Calculated results with some random noise added

Compound	Symmetry	System	Functional	Remark	Result
ferroelectric orthorhombic hafnia	-	Hf-site Si neighboring Hf-site Al (SiHf–AlHf)	approximate HSE06	the host may rearrange around Al_Hf–Si_Hf(+1); the host may rearrange around Al_Hf–Si_Hf(+2)	(2+/+) level relative to the valence band maximum 0.72 eV
4H-silicon carbide	P63mc	C-site S neighboring Si-site As (SC–AsSi)	approximate HSE06	-	(2+/+) level relative to the valence band maximum 1.56 eV
c-silicon	-	C interstitial defect neighboring a substitutional As atom (C(i)–As(Si))	approximate HSE06	-	(0/-) level relative to the valence band maximum 1.35 eV
α-quartz silicon dioxide	P3221	Si-site Mg neighboring Si-site Ge (MgSi–GeSi)	approximate HSE06	-	(-/2-) level relative to the valence band maximum 2.64 eV
wurtzite ZnO	P63mc	N on O's site next to interstitial Li	approximate HSE06	N_O–Li_i(+4) may not be converged	(4+/+) level relative to the valence band maximum 0.2 eV
bixbyite In2O3	Ia-3	vacancy of In next to interstitial H	approximate HSE06	the host may rearrange around v_In–H_i(+1)	(+/2-) level relative to the valence band maximum 1.84 eV
β-gallium(III) oxide	C2/m	O self-interstitial neighboring O-site F (O(i)–F(O))	approximate HSE06	the host may rearrange around F_O–O_i(+2); the host may rearrange around F_O–O_i(+1)	(2+/+) level relative to the valence band maximum 1.1 eV
corundum (aluminum oxide)	-	Al-site Ca (CaAl)	approximate HSE06	-	(0/-) level relative to the valence band maximum 0.64 eV
monoclinic zirconium dioxide	-	Zr-site Ta neighboring Zr-site Mg (TaZr–MgZr)	approximate HSE06	the host may rearrange around Mg_Zr–Ta_Zr(+1)	(+/-) level relative to the valence band maximum 1 eV
wurtzite gallium(III) nitride	P63mc	Ga-site Ge neighboring N-site F (GeGa–FN)	approximate HSE06	-	(3+/+) level relative to the valence band maximum 1.53 eV
2H-WSe2	P63/mmc	Mo on W's site next to N on Se's site	approximate HSE06	at or just beyond a band edge in HSE06	(+/0) level relative to the valence band maximum -0.19 eV
ZrSiO4	I41/amd	Y on Zr's site next to a vacancy of O	approximate HSE06	-	(+/-) level relative to the valence band maximum 3.77 eV